Estimated by a model fitted to DFT

Im-3m Nb(110) on Fd-3m Si(110) was studied in ML-predicted r²SCAN+rVV10 (remark: this method failed a lab check: work of separation), where its work of separation equals 3.83 J/m².

cubic NaBr(100) with a tetragonal MgGeP2(001) overlayer was studied in ML-predicted r²SCAN+rVV10, where its work of separation equals 0.4 J/m².

Within ML-predicted r²SCAN+rVV10, orthorhombic NiSi(111) with a cubic InTe(100) overlayer is found to have a work of separation of 1.62 J/m².

rhombohedral LaAlO3(01-12) with a rhombohedral LaCuO2(01-12) overlayer was studied in ML-predicted r²SCAN+rVV10, where its work of separation equals 1.06 J/m².

cubic Co2FeAl(100) with a cubic Ir(110) overlayer was studied in ML-predicted r²SCAN+rVV10, where its work of separation equals 5.1 J/m².

cubic Na(110) with a hexagonal WC(11-20) overlayer was studied in ML-predicted r²SCAN+rVV10, where its work of separation equals 1.56 J/m².

Within ML-predicted r²SCAN+rVV10, cubic Fe3O4(110) with a cubic MgAg(110) overlayer is found to have a work of separation of 1.62 J/m².

Within ML-predicted r²SCAN+rVV10, cubic Xe(100) with a cubic NdB6(111) overlayer (remark: this method failed a lab check: work of separation) is found to have a work of separation of 0.2 J/m².

hexagonal Ta5N6(0001) with a hexagonal Co(10-11) overlayer was studied in ML-predicted r²SCAN+rVV10, where its work of separation equals 2.96 J/m².

monoclinic ZnSiO3(100) with a hexagonal Nb2AlC(0001) overlayer was studied in ML-predicted r²SCAN+rVV10 (remark: this method failed a lab check: work of separation), where its work of separation equals 2.72 J/m².

rhombohedral PdCoO2(01-15) with a cubic Rh(111) overlayer was studied in ML-predicted r²SCAN+rVV10, where its work of separation equals 3 J/m².

trigonal Rb2PtC2(10-10) with an orthorhombic Zr3AlN(021) overlayer was studied in ML-predicted r²SCAN+rVV10 (remark: this method failed a lab check: work of separation), where its work of separation equals 0.94 J/m².

orthorhombic P(010) with a tetragonal NbTe4(110) overlayer was studied in ML-predicted r²SCAN+rVV10 (remark: this method failed a lab check: work of separation), where its work of separation equals 0.22 J/m².

cubic TaC(100) with a rhombohedral Ti5Al2C3(0001) overlayer was studied in ML-predicted r²SCAN+rVV10, where its work of separation equals 3.77 J/m².

Within ML-predicted r²SCAN+rVV10, hexagonal NbSi2(0001) with a cubic NbIr3(111) overlayer is found to have a work of separation of 5.2 J/m².

rhombohedral RbLaS2(10-14) with a cubic Pb(111) overlayer was studied in ML-predicted r²SCAN+rVV10 (remark: this method failed a lab check: work of separation), where its work of separation equals 0.46 J/m².